Estimates for ideal, clean interfaces

[surrogate r²SCAN+rVV10] rhombohedral Ba3Nb2O8(01-12) deposited on tetragonal SnF4(001): work of separation (WoS) = 0.38 J m⁻²
[surrogate r²SCAN+rVV10] P6/mmm LaCu2(0001) on R-3c Cr2O3(0001) (remark: this method failed a lab check: work of separation): work of separation (WoS) = 2.93 J m⁻²
[surrogate r²SCAN+rVV10] Fd-3m NdPt2(110) on P6/mmm LaCu2(10-11): work of separation (WoS) = 2.84 J m⁻²
[surrogate r²SCAN+rVV10] tetragonal Nb5Te4(110) deposited on trigonal BaMg2As2(10-11) (remark: this method failed a lab check: work of separation): work of separation (WoS) = 0.53 J m⁻²
[surrogate r²SCAN+rVV10] SnSe(010) [Cmcm] deposited on orthorhombic Sb2Se3(100): work of separation (WoS) = 0.31 J m⁻²
[surrogate r²SCAN+rVV10] cubic ZnS(111)B deposited on orthorhombic BaZnOS(001): work of separation (WoS) = 0.62 J m⁻²
[surrogate r²SCAN+rVV10] hexagonal NbN(10-10) deposited on cubic CoAl(100): work of separation (WoS) = 4.61 J m⁻²
[surrogate r²SCAN+rVV10] trigonal Sb2Te(0001) deposited on cubic ScAl3(111): work of separation (WoS) = 0.92 J m⁻²
[surrogate r²SCAN+rVV10] I4/mcm Hf2Ge(211) on Pm-3m NbRh3(100): work of separation (WoS) = 4.82 J m⁻²
[surrogate r²SCAN+rVV10] orthorhombic TiGe2(111) deposited on hexagonal CaIn2P2(10-12) (remark: this method failed a lab check: work of separation): work of separation (WoS) = 1.25 J m⁻²
[surrogate r²SCAN+rVV10] tetragonal NbIr(110) deposited on orthorhombic Ba2PdF6(100) (remark: this method failed a lab check: work of separation): work of separation (WoS) = 1.76 J m⁻²
[surrogate r²SCAN+rVV10] orthorhombic RuSb2(010) deposited on orthorhombic AlTaO4(010): work of separation (WoS) = 0.4 J m⁻²
[surrogate r²SCAN+rVV10] monoclinic TaSe3(001) deposited on orthorhombic La2TiO5(100) (remark: this method failed a lab check: work of separation): work of separation (WoS) = 0.67 J m⁻²
[surrogate r²SCAN+rVV10] P63/mcm Hf5Al3N(10-10) on P63/mcm Sc5Ge3(10-10): work of separation (WoS) = 3.79 J m⁻²
[surrogate r²SCAN+rVV10] tetragonal Cu2S(100) deposited on orthorhombic LaFeO3(100): work of separation (WoS) = 0.69 J m⁻²
[surrogate r²SCAN+rVV10] tetragonal W5Si3(101) deposited on orthorhombic Fe3Al2Si4(010): work of separation (WoS) = 3.79 J m⁻²
[surrogate r²SCAN+rVV10] Pm-3m NbRh3(100) on Pnma HfSi(110): work of separation (WoS) = 4.3 J m⁻²
[surrogate r²SCAN+rVV10] cubic KHgF3(110) deposited on orthorhombic OsSb2(110): work of separation (WoS) = 1.24 J m⁻²
[surrogate r²SCAN+rVV10] tetragonal Sn(101) deposited on orthorhombic HfSi2(001): work of separation (WoS) = 1.5 J m⁻²
[surrogate r²SCAN+rVV10] Fm-3m CoSi2(111) on P-3m1 AgScSe2(0001) (remark: this method failed a lab check: work of separation): work of separation (WoS) = 1.39 J m⁻²
[surrogate r²SCAN+rVV10] cubic InAs(110) deposited on trigonal MgAl2C2(0001): work of separation (WoS) = 0.76 J m⁻²
[surrogate r²SCAN+rVV10] cubic PdGa(100) deposited on cubic Mo3Al2C(100): work of separation (WoS) = 3.17 J m⁻²
[surrogate r²SCAN+rVV10] cubic LuMg(100) deposited on tetragonal AgGaSe2(103) (remark: this method failed a lab check: work of separation): work of separation (WoS) = 3.2 J m⁻²
[surrogate r²SCAN+rVV10] cubic HgPo(100) deposited on cubic K3AuO(110) (remark: this method failed a lab check: work of separation): work of separation (WoS) = 0.54 J m⁻²
[surrogate r²SCAN+rVV10] W(110) [Im-3m] deposited on orthorhombic Na2PtO2(011) (remark: this method failed a lab check: work of separation): work of separation (WoS) = 0.61 J m⁻²
[surrogate r²SCAN+rVV10] orthorhombic Cr3C2(001) deposited on cubic AgCl(110) (remark: this method failed a lab check: work of separation): work of separation (WoS) = 1.95 J m⁻²
[surrogate r²SCAN+rVV10] cubic ErNiSb(110) deposited on orthorhombic Zn2SnO4(100) [spinel (110)]: work of separation (WoS) = 2.43 J m⁻²
[surrogate r²SCAN+rVV10] I41/a SrAu2O4(112) on P63/mmc MoS2(0001): work of separation (WoS) = 0.61 J m⁻²
[surrogate r²SCAN+rVV10] cubic Cs(100) deposited on cubic LiAlGe(110) (remark: this method failed a lab check: work of separation): work of separation (WoS) = 0.59 J m⁻²
[surrogate r²SCAN+rVV10] tetragonal ZrAl3(101) deposited on rhombohedral CuGaO2(01-12) (remark: this method failed a lab check: work of separation): work of separation (WoS) = 1.54 J m⁻²
[surrogate r²SCAN+rVV10] P63/mmc WS2(0001) on R-3 MgPdF6(01-12): work of separation (WoS) = 0.29 J m⁻²
[surrogate r²SCAN+rVV10] orthorhombic Ni2Si(001) deposited on monoclinic ZrTe3(001): work of separation (WoS) = 1.32 J m⁻²